hexagonal Y<sub>2</sub>ScCu<sub>3</sub>Ga<sub>4</sub> intermetallic [#187] by ML-r²SCAN => permittivity at 633 nm (ε1) -4.2
tetragonal LaSc<sub>2</sub>Ru intermetallic [#123] by ML-r²SCAN => permittivity at 633 nm (ε1) -3.7
Pt2ZnGa5 [C2/m] by ML-r²SCAN => permittivity at 633 nm (ε1) -6.2
trigonal NbVNTe<sub>2</sub> [#156] by ML-r²SCAN+rVV10 => permittivity at 633 nm (ε1) 9.2
Ca8Ag2Al [C2/m] by ML-r²SCAN => permittivity at 633 nm (ε1) -9.2
orthorhombic AgSn intermetallic [#70] by ML-r²SCAN => permittivity at 633 nm (ε1) -23.3
tetragonal Ca<sub>12</sub>AgSb<sub>2</sub>Rh<sub>4</sub> [#140] by ML-r²SCAN => permittivity at 633 nm (ε1) 1.0
orthorhombic AuPt<sub>2</sub>Zn<sub>8</sub> intermetallic [#71] by ML-r²SCAN => permittivity at 633 nm (ε1) -14.9
triclinic Nb<sub>6</sub>In<sub>25</sub>Pt<sub>9</sub> intermetallic [#2] by ML-r²SCAN => permittivity at 633 nm (ε1) 4.2
La4In7Ga28Cu22Ag15 [Cmmm] by ML-r²SCAN => permittivity at 633 nm (ε1) -12.5
hexagonal MgPd<sub>5</sub> intermetallic [#191] by ML-r²SCAN => permittivity at 633 nm (ε1) -11.7
Sc2AgGa3 [P63/mmc] by ML-r²SCAN => permittivity at 633 nm (ε1) -0.2
Sr6La6GaAg10Au [Pmm2] by ML-r²SCAN => permittivity at 633 nm (ε1) -6.0
Mg3Ni4Ga2 [P-3m1] by ML-r²SCAN => permittivity at 633 nm (ε1) -2.3
trigonal LiPt<sub>3</sub>Cu intermetallic [#156] by ML-r²SCAN => permittivity at 633 nm (ε1) -10.9
hexagonal CaPdZnBi<sub>2</sub> intermetallic [#186] by ML-r²SCAN => permittivity at 633 nm (ε1) 6.9
tetragonal TiRhAuZn intermetallic [#99] by ML-r²SCAN => permittivity at 633 nm (ε1) -1.1
cubic Ti<sub>6</sub>Mg<sub>23</sub>Ga intermetallic [#225] by ML-r²SCAN => permittivity at 633 nm (ε1) -9.7
tetragonal AgIr<sub>6</sub>Pd intermetallic [#123] by ML-r²SCAN => permittivity at 633 nm (ε1) -26.5
hexagonal Ti<sub>4</sub>InC<sub>3</sub> (titanium indium carbide) [#194] by ML-r²SCAN => permittivity at 633 nm (ε1) 5.3
Ba2Au2Bi [P42/nmc] by ML-r²SCAN+rVV10 => permittivity at 633 nm (ε1) 1.6
triclinic ZnAu<sub>6</sub>Ga intermetallic [#2] by ML-r²SCAN => permittivity at 633 nm (ε1) -14.8
orthorhombic Sr<sub>2</sub>La<sub>4</sub>Ir<sub>3</sub>N<sub>6</sub> (strontium lanthanum iridium nitride) [#47] by ML-r²SCAN => permittivity at 633 nm (ε1) 2.0
tetragonal Zr<sub>4</sub>FeRh<sub>3</sub> intermetallic [#139] by ML-r²SCAN => permittivity at 633 nm (ε1) -2.4
CaZr2Bi2 [P4/mbm] by ML-r²SCAN+rVV10 => permittivity at 633 nm (ε1) 7.0
tetragonal Ni<sub>2</sub>Co intermetallic [#92] by ML-r²SCAN => permittivity at 633 nm (ε1) -12.2
Sc6WIn2 [P-62m] by ML-r²SCAN => permittivity at 633 nm (ε1) 0.0
monoclinic Sr<sub>2</sub>CuRu<sub>3</sub> intermetallic [#8] by ML-r²SCAN => permittivity at 633 nm (ε1) 2.1
rhombohedral AlZnNi<sub>4</sub>Pt<sub>2</sub> intermetallic [#160] by ML-r²SCAN => permittivity at 633 nm (ε1) -9.3
tetragonal MoRh<sub>4</sub>Pt<sub>4</sub> intermetallic [#139] by ML-r²SCAN => permittivity at 633 nm (ε1) -22.9
orthorhombic Ca<sub>3</sub>Zn<sub>2</sub>In<sub>2</sub> intermetallic [#65] by ML-r²SCAN => permittivity at 633 nm (ε1) -8.9
triclinic SrIn<sub>11</sub>Pd intermetallic [#2] by ML-r²SCAN => permittivity at 633 nm (ε1) -27.1